Machine-learning estimates, not calculations

At the ML-predicted HSE06 level, the 1NN complex of C on the As sublattice with the Mo_Ga substitutional defect in ZB GaAs (remark: shallow levels aren't counted) shows a 0/-1 charge-state transition energy above the VBM of 1.09 eV. At the ML-HSE06 level, the 1NN complex of I at a site normally held by O with a single C atom replacing La in hexagonal La2O3 shows a fixed-charge binding energy (q = +4) of 1.94 eV. At the estimated HSE06 level, interstitial boron diffusion in InGaAs2 in P-4m2 (ordered zinc-blende, charge +3) shows an energy barrier for diffusion (excluding formation) of 1.24 eV. At the ML-HSE06 level, the nearest-neighbour configuration of P substituting for Si and the Ga-on-Si substitution in zircon, ZrSiO4 (remark: shallow levels aren't counted) shows a (+1/0) level measured from the valence band maximum of 0.46 eV. According to surrogate HSE06, one Sc atom in place of a host Mg atom next to substitutional Hf on the Mg site in rock-salt MgO has a binding energy of the -1 complex of 0.75 eV. According to ML-estimated HSE06, a nearest-neighbor pair of a Mn_i interstitial and a H interstitial in β-Ga2O3 (remark: shallow levels aren't counted) has a +4/+3 thermodynamic level (from VBM) of 1.07 eV. At the ML-predicted HSE06 level, a Li atom occupying an Y site paired with substitutional Si on the Y sublattice in bixbyite Y2O3 (remark: shallow levels aren't counted) shows a +1/0 thermodynamic level (from VBM) of 1.35 eV. According to surrogate HSE06, O on N's site next to interstitial Ni in wurtzite AlN in P63mc has a defect-pair binding energy for O_N(+1) + Ni_i(0) → O_N–Ni_i(+1) of 0.35 eV. According to ML-HSE06, substitutional Ba on the Ge sublattice diffusing with a Ge vacancy, q = +2 in Ge in Fd-3m (diamond-cubic) has an energy barrier for diffusion (excluding formation) of 2.52 eV. According to estimated HSE06, the first-neighbour pair formed by an extra Fe atom between lattice sites and N at a site normally held by O in θ-Al2O3 has a stabilization energy of the pair in N_O(-1) + Fe_i(0) → N_O–Fe_i(-1) of 0.28 eV. According to ML-HSE06, P substituting for O paired with a vacancy left by a missing O atom at nearest-neighbour distance in Hf0.5Zr0.5O2 in hafnia's polar orthorhombic form, with Hf and Zr in alternate (001) planes has a stabilization energy of the pair in P_O(+5) + v_O(+2) → P_O–v_O(+7) of -0.47 eV. According to surrogate HSE06, the nearest-neighbour configuration of interstitial N and Pt occupying one Si site in 4H-SiC in P63mc has a defect-pair binding energy for Pt_Si(-1) + N_i(-1) → Pt_Si–N_i(-2) of 0.95 eV. At the surrogate HSE06 level, interstitial C next to interstitial Fe in o-HfO2 in Pca21 (remark: shallow levels aren't counted) shows a thermodynamic 0/-1 level above the valence band of 3.82 eV. At the estimated HSE06 level, the Hf-on-C substitution as a nearest neighbour of interstitial F in diamond (remark: shallow levels aren't counted) shows a thermodynamic 0/-1 level above the valence band of 2.3 eV. According to estimated HSE06, Ga substituting for Si next to a single Be atom replacing Si in α-quartz SiO2 has a binding energy (Fermi level at the valence band's top) of 1.27 eV. At the ML-HSE06 level, Ti substituting B and migrating via a B vacancy with charge -1 in BAs in F-43m (zinc-blende) shows a long-range migration barrier of 3.72 eV. According to ML-predicted HSE06, C occupying one Si site as a nearest neighbour of a single C interstitial in β-Si3N4 (remark: shallow levels aren't counted) has a thermodynamic +1/0 level above the valence band of 1.99 eV. At the estimated HSE06 level, F at a Si site paired with interstitial Fe in SiGe, ordered as zinc blende (the real alloy is random) shows a reaction energy gain for F_Si(-1) + Fe_i(0) → F_Si–Fe_i(-1) of 1.15 eV. According to estimated HSE06, the Hf_Ti substitutional defect next to an interstitial H atom in rutile TiO2 has a binding energy (positive if they attract) (between neutral defects) of -0.08 eV. At the ML-predicted r2SCAN level, Sr on the Si site paired with a Si vacancy in the -4 charge state in Si (diamond-cubic) shows a rate-limiting migration barrier of 2.59 eV. At the ML-predicted r2SCAN level, migration of interstitial Se in GeO2 in P42/mnm (rutile, charge +2) shows a migration barrier of 1.2 eV. At the surrogate HSE06 level, substitutional Cu on the B site directly beside Be occupying one B site in bulk hexagonal BN shows a binding energy (positive if they attract) (Be_B(-1) + Cu_B(-1) → Be_B–Cu_B(-2)) of -0.47 eV. According to surrogate HSE06, chlorine at a nitrogen site next to fluorine on the oxygen site in Si2N2O in Cmc21 has a binding energy (positive if they attract) (Fermi level at the valence band's top) of -0.99 eV. According to ML-predicted HSE06, interstitial Al atoms in the -1 charge state in MoS2 (bulk 2H) has a rate-limiting migration barrier of 1.29 eV. At the ML-r2SCAN level, interstitial F atoms in TiC in Fm-3m (rock-salt) shows a diffusion barrier of 2.23 eV. At the ML-estimated HSE06 level, the nearest-neighbour pair of one In atom in place of a host Be atom and a single Li interstitial in wurtzite BeO shows a binding energy (positive if they attract) (Fermi level at the valence band's top) of -0.73 eV. At the ML-estimated r2SCAN level, W_int in charge state +6 in Sc2O3 (bixbyite) shows a migration enthalpy of 2.4 eV. At the ML-r2SCAN level, Ge_int carrying total charge +4 in rhombohedral LaAlO3 shows a kinetic barrier to long-range diffusion of 1.78 eV. At the ML-predicted HSE06 level, Cl migration by the vacancy mechanism in CaF2 in Fm-3m (fluorite-type, on F's site, paired with a vacancy of F, charge +1) shows a migration barrier of 1.62 eV. According to ML-HSE06, the first-neighbour pair formed by Ti at a site normally held by Si and the Be_Si substitutional defect in hafnon, HfSiO4 has a binding energy of the neutral pair of 0.44 eV. At the ML-estimated HSE06 level, migration of interstitial Ta in InGaZnO4 in P2/m (ordered crystalline, charge +2) shows a kinetic barrier to long-range diffusion of 1.13 eV. At the surrogate HSE06 level, the Sc-on-Zn substitution next to the P_Se substitutional defect in zinc-blende ZnSe shows a complex binding energy with E_F at the conduction band's bottom of 0.65 eV.